Surrogate-model predictions

We ran estimated HSE06 on Co_i [+1] in SiC in F-43m (3C) and found that its hopping barrier for long-range diffusion is 2.73 eV.

When Ta_int [+3] in ZnS in F-43m (zinc-blende) is calculated with estimated HSE06, the activation energy for migration is 1.34 eV.

We ran ML-HSE06 on Hf substituting for La immediately neighbouring interstitial Li in hexagonal La2O3 and found that its binding energy of the complex formed via Hf_La(-1) + Li_i(+1) → Hf_La–Li_i(0) is 0.49 eV.

We ran estimated HSE06 on the +2 state of Pt in interstitial configuration in BeO (wurtzite) and found that its migration barrier is 1.71 eV.

We ran ML-predicted HSE06 on the Ca_Y-Mo_Y pair in cubic Y2O3 in Ia-3 and found that its binding energy of the pair in charge state +1 is 0.69 eV.

When the nearest-neighbour configuration of substitutional Se on the P site and a single Ni interstitial in zinc-blende GaP in F-43m is calculated with surrogate HSE06, the Fermi-level-dependent binding energy at the conduction band's bottom is 0.04 eV.

When Cl on Si's site next to interstitial Fe in Si-I is calculated with ML-predicted HSE06, the equilibrium binding energy at mid-gap is 0.89 eV.

When P at a site normally held by Si immediately neighbouring an extra H atom between lattice sites in α-quartz SiO2 is calculated with ML-HSE06 (remark: shallow levels aren't counted), the transition level above valence band (+2/0) is 3.31 eV.